Surrogate-model predictions

Calculations on B2 VTc(111) grown on marcasite-type nickel diantimonide (010) with ML-predicted r2SCAN+rVV10 yield a W_sep of 3.3 J/m2.
Calculations on B2 TbMg(110) grown on orthorhombic trinickel boride (011) with ML-predicted r2SCAN+rVV10 yield a W_sep of 3.7 J/m2.
Calculations on R-3m Bi(01-12) on I41/amd ScVO4(101) with ML-predicted r2SCAN+rVV10 (remark: this method failed a lab check: work of separation) yield a W_sep of 0.3 J/m2.
Calculations on cubic YMg(100) grown on bcc radium(110) with ML-predicted r2SCAN+rVV10 yield a W_sep of 1 J/m2.
With ML-predicted r2SCAN+rVV10, we obtain for V(110) on KCl(001) (rock salt structure) (remark: this method failed a lab check: a work of adhesion's change between two substrates) a W_sep of 0.4 J/m2.
With ML-predicted r2SCAN+rVV10, we obtain for P-62m NaO(10-10) on Fm-3m HoN(100) a W_sep of 1.1 J/m2.
Calculations on fcc nickel(111) grown on orthorhombic Nb5B6(010) with ML-predicted r2SCAN+rVV10 yield a W_sep of 4.7 J/m2.
With ML-predicted r2SCAN+rVV10, we obtain for hexagonal Nb3S4(11-20) grown on anti-Ruddlesden–Popper Ca4Bi2O(001) (remark: this method failed a lab check: work of separation) a W_sep of 0.6 J/m2.
With ML-predicted r2SCAN+rVV10, we obtain for I4/mmm Y2BiO2(001) on Pm-3m LaPb3(110) a W_sep of 1.9 J/m2.
With ML-predicted r2SCAN+rVV10, we obtain for CsCl-type YbPd(111) grown on ilmenite-type calcium stannate (0001) (remark: this method failed a lab check: work of separation) a W_sep of 1.5 J/m2.
With ML-predicted r2SCAN+rVV10, we obtain for tetragonal NbPd3(001) grown on tetragonal dinickel boride (101) a W_sep of 4.5 J/m2.
Calculations on cuprite cuprous oxide (111) grown on cubic zinc gallate (111) with ML-predicted r2SCAN+rVV10 yield a W_sep of 1.9 J/m2.